| formula | symmetry | case | method | remark | result |
|---|---|---|---|---|---|
| cubic LiCl (100) on tetragonal LaSF (001) | - | - | ML-r2SCAN+rVV10 with HSE06 band edges | - | valence band offset ΔEv (positive if lower in the substrate) -1.43 eV |
| Mn2MoGe | Fm-3m | - | ML-r2SCAN | - | rigidity modulus 64 GPa |
| Hf2Zr2HgC3Bi2 | P-3m1 | - | ML-r2SCAN | - | formation energy from the elements -0.74 eV per atom |
| GaSn9 | No. 82 | (100) facet | ML-r2SCAN | - | work function Φ 4.39 eV |
| BaCa3TiN4 | No. 8 | Ti vacancy (V_Ti) | ML-HSE06 | further charges may be stable | transition level ε(+/0) measured from the VBM 1.52 eV |
| amorphous Ga0.6Y0.4Ox | - | - | ML-r2SCAN | a learned potential made the glass | formation energy -2.81 eV per atom |
| amorphous Te0.56Si0.27Ga0.17 | - | - | an ML model of a learned potential | - | density ρ 4.44 g/cm³ |
| SrSc2Te4 | No. 62 | - | ML-r2SCAN | - | isotropic average of the lattice thermal conductivity tensor at 300 K without isotopic disorder (phonon Boltzmann equation, r2SCAN meta-GGA) 1.70 W/mK |
| PdTa2F12 | No. 2 | - | ML-r2SCAN+U+rVV10 and HSE06 | - | low-frequency dielectric constant 5.22 |
| tetragonal ZnSnSb2 (100) with a tetragonal PbClF (001) overlayer, lattice match 3 | - | - | ML-r2SCAN+rVV10 | this method failed a lab check | work of separation W_sep 0.24 J/m^2 |
| Yb2CrCo8Ni2Au2 | No. 65 | - | ML-r2SCAN | - | bare plasma frequency ωpl 3.18 eV |
| InP/In0.0625Al0.1875Ga0.75As on GaAs0.6875Sb0.3125(001) | - | - | ML-HSE06 + SOC | this method failed a lab check | valence band offset ΔEv (positive if lower in the second layer) -0.37 eV |
| monoclinic Ni3Sn4 (100) on a tetragonal SrTiN2 (001) substrate | - | - | ML-r2SCAN+rVV10 with HSE06 band edges | this method failed a lab check | Schottky barrier to the conduction band 0.47 eV |
| La3CuO5 | P31m | at 300 K | ML-r2SCAN | - | lattice contribution to thermal conductivity in the isotopically pure limit 3.5 W/mK |
| La3SiBiN | P-3m1 | - | ML-r2SCAN | - | bare plasma frequency ωpl 2.28 eV |
| In3CrS6 | No. 146 | - | ML-HSE06 with spin-orbit coupling where it matters, over all directions | - | me* 1.09 m_e |
| Ag4In5 | No. 65 | (131) facet | ML-r2SCAN+rVV10 | - | surface energy 0.72 J/m^2 |
| C8H7ClO3 | No. 4 | - | ML-r2SCAN | - | electronic part of the relative permittivity (εel) 2.83 |
| Ni(001) on LiCl(001) (rock salt structure) | - | - | ML-r2SCAN+rVV10 with HSE06 band edges | - | Schottky barrier to the conduction band 3.56 eV |
| orthorhombic Sr3Sn2O7 (100) on tetragonal AuBr (001) | - | - | ML-r2SCAN+rVV10 with HSE06 band edges | - | valence band offset ΔEv (positive if lower in the substrate) -0.17 eV |
| Gd2Cu2O5 | Pna21 | Cu and Gd on each other's sites, charge: 0 | ML-r2SCAN | - | ΔE for site exchange of a nearby atom pair 1.96 eV |
| Pb(001) on ZnAl2O4(001) (spinel structure) | - | - | ML-r2SCAN+rVV10 with HSE06 band edges | - | Schottky barrier to the conduction band 2.37 eV |
| Cs2PdTe2 | C2/m | - | ML-r2SCAN+rVV10 | - | rigidity modulus 10.1 GPa |
| Sc3CaMg12 | No. 123 | - | ML-r2SCAN | - | predicted band gap 0.00 eV |
| cubic SrTiO3 (100) with a GaSe (0001) (P63/mmc) overlayer, lattice match 3 | - | - | ML-r2SCAN+rVV10 | this method failed a lab check | work of separation W_sep 0.37 J/m^2 |
| Hf3Si4Se | No. 119 | (001) facet | ML-r2SCAN | - | surface energy 0.19 J/m^2 |
| P63/mmc Dy(0001) on R-3m KNdS2(10-14) | - | - | ML-r2SCAN+rVV10 | this method failed a lab check | work of separation W_sep 1.12 J/m^2 |
| DyFe5B2 | No. 71 | (112) facet | ML-r2SCAN | - | surface energy 2.40 J/m^2 |
| interface between a-Al0.8P0.2O1.7 and single-layer WS2 | - | - | ML-r2SCAN with hybrid band edges | a learned potential made the glass; this method failed a lab check | conduction band offset ΔEc (positive if lower in the semiconductor) 2.07 eV |
| CaNbF7 | P21/m | (010) surface, from the bulk band edges | ML-r2SCAN | - | ionization potential (IP) 10.09 eV |
| IrBrCl6 | No. 15 | - | ML-r2SCAN+rVV10 | - | effective mass of holes 5.0 m_e |
| Ti3Ni20P6 | P-4m2 | (001) surface | ML-r2SCAN | - | surface energy 1.78 J/m^2 |